Estimates for ideal, clean interfaces

Compound & Method & Remark & Result \\
\hline
cubic boron nitride (110) covered by copper diselenide (010) & ML-r2SCAN+rVV10 & this method failed a lab check: work of separation & separation work 0.41 J/m² \\
ceria(110) covered by iron platinum (100) & ML-r2SCAN+rVV10 & this method failed a lab check: work of separation & separation work 2.8 J/m² \\
cesium oxide (0001) covered by zirconium monosilicide (010) & ML-r2SCAN+rVV10 & this method failed a lab check: work of separation & separation work 0.55 J/m² \\
copper aluminum diselenide (101) covered by hexagonal lanthanum(0001) & ML-r2SCAN+rVV10 & this method failed a lab check: work of separation & separation work 1.73 J/m² \\
nickel arsenide (10-11) covered by Nb$_{3}$Se$_{4}$(10-10) & ML-r2SCAN+rVV10 & - & separation work 1.65 J/m² \\
MgPSe$_{3}$(0001) covered by platinum(111) & ML-r2SCAN+rVV10 & this method failed a lab check: work of separation & separation work 1 J/m² \\
iridium triantimonide (110) covered by yttrium diboride (10-11) & ML-r2SCAN+rVV10 & this method failed a lab check: work of separation & separation work 2.27 J/m² \\
Ag(001) on NbB(111) (CrB structure) & ML-r2SCAN+rVV10 & this method has passed no lab check, and failed one on pairs that react & ideal work of separation (W$_{sep}$) 2.64 J/m² \\
indium monoselenide (0001) (P6$_{3}$/mmc) covered by niobium diantimonide (20-1) & ML-r2SCAN+rVV10 & this method failed a lab check: work of separation & separation work 0.26 J/m² \\
titanium(0001) covered by dirhodium phosphide (111) & ML-r2SCAN+rVV10 & - & separation work 4.47 J/m² \\
strontium(001) on top of platinum silicide (210) & ML-r2SCAN+rVV10 & this method has passed no lab check, and failed one on pairs that react & ideal work of separation (W$_{sep}$) 2.18 J/m² \\
magnesium bromide (0001) covered by cobalt aluminide (110) & ML-r2SCAN+rVV10 & this method failed a lab check: work of separation & separation work 0.16 J/m² \\
lithium orthotantalate (001) covered by copper gallium oxide (01-12) & ML-r2SCAN+rVV10 & - & separation work 1.53 J/m² \\
ruthenium diboride (100) covered by palladium(111) & ML-r2SCAN+rVV10 & - & separation work 4.35 J/m² \\
SrSn(010) covered by tantalum diarsenide (20-1) & ML-r2SCAN+rVV10 & - & separation work 1.38 J/m² \\
tin(110) covered by β-MoTe$_{2}$(001) & ML-r2SCAN+rVV10 & - & separation work 0.45 J/m² \\